Properties predicted by machine learning for known or invented materials:

We ran ML-DFT (r2SCAN) on ZrIrP (Pnma) and found that its ω_p is 1.21 eV. We ran ML-DFT (r2SCAN) on Mg7In3 (C2/m) and found that its ω_p is 6.98 eV.